# Output of a DFT surrogate for real and hypothetical materials

| compound | space group | theory | result |
|---|---|---|---|
| KSc3O4 | P6_3/mmc, #194 | ML-r2SCAN+rVV10 | predicted energy gap 0.0 eV |
| Sc3Pd6Ge2(110) surface | Im-3m, #229 | ML-RPBE | RPBE adsorption energy of S -2.6 eV |